Estimated by a model fitted to DFT

## zinc-blende SiGe [F-43m], In at a site normally held by Ge directly beside N at a site normally held by Ge, an ordered alloy
estimated HSE06 results
binding energy of the pair in charge state 0: 0.71 eV